Tl(0001)/Mg3Nb6O11(11-20) stack / ML-r2SCAN+rVV10 (remark: this method failed a lab check) / work of separation (WoS) 1.1 J/m2
Sn5As4 (P-3m1) / ML-optB86b-vdW / estimated electronic band gap 0.0 eV